README: all listed values are machine-learned estimates of what the stated method would give and should not be cited as calculations or measurements. Some random noise has been added.

Q: What is the surrogate HSE pairing energy (positive if bound) for neutral defects for Sb on Si's site next to interstitial Nb in 3C-SiC (F-43m)? A: 0.37 eV.
Our surrogate HSE estimate of the binding energy (> 0 is attractive) for neutral defects for hydrogen in an interstitial position next to lithium substituting for indium (H_{i}–Li_{In}) in zincblende indium phosphide (F-43m, no. 216) is 2.0 eV.
The surrogate HSE data give the association energy (energy cost of separating the pair) for neutral pair from neutral constituents for the (Sc_i + Ga_Mg) complex in magnesium monoxide as 3.4 eV.
With exchange and correlation described by surrogate HSE, the binding energy of the complex for neutral defects (positive means attraction) for oxygen-site sulfur next to oxygen-site bromine in corundum (Al2O3) is 0.1 eV.
The surrogate HSE E$_b$ for neutral pair from neutral constituents (positive = bound) for a vacancy of S next to interstitial Zn in 2H-WS2 (P63/mmc) is about 2.0 eV.
Within surrogate HSE, the binding energy (positive if they attract) (between neutral defects) for the complex formed by bismuth incorporated on the tungsten sublattice and palladium in an interstitial position in 2H-tungsten disulfide (No. 194) comes to about 1.3 eV.
In the surrogate HSE description of the Re_Al-As_O complex in θ-Al₂O₃, the pair binding energy (isolated defects minus complex) for neutral pair from neutral constituents is 2.4 eV.
The table lists the surrogate HSE binding energy Eb (neutral defects, energy cost of separating the pair) for a defect pair of an Au interstitial and a Pt interstitial in monoclinic ZnGaInO4 (No. 10, an ordered alloy) as about 1.6 eV.
The surrogate HSE result for the binding energy (positive if they attract) (between neutral defects) of a vacancy of O next to As on O's site in tetragonal SrTiO3 (I4/mcm) is 3.2 eV.
Surrogate HSE | the F adatom immediately neighbouring the Se_S substitutional defect in single-layer MoS₂ (remark: all defects neutral) | defect-pair binding energy | 0.56 eV
What does surrogate HSE give for the binding energy (neutral defects, energy released on pairing) of Sn on Al's site next to interstitial Al in wurtzite AlN (P63mc)? 0.0 eV.
For a complex of a Li-for-Ce substitution and the C interstitial (Li_Ce–Cᵢ) in fluorite CeO₂, the surrogate HSE binding energy Eb (neutral pair from neutral constituents, positive if bound) is 2.8 eV.
The binding energy (positive if they attract) (between neutral defects) for the vacancy–silver complex (V<sub>Hf</sub>–Ag<sub>Si</sub>) in HfO<sub>4</sub>Si (#141), according to surrogate HSE, is 2.3 eV.
With exchange and correlation described by surrogate HSE, the binding energy Eb (neutral defects, positive means attraction) for the vacancy–Br complex (V_Si–Br_O) in zircon-type ZrSiO₄ is 9.23 eV.
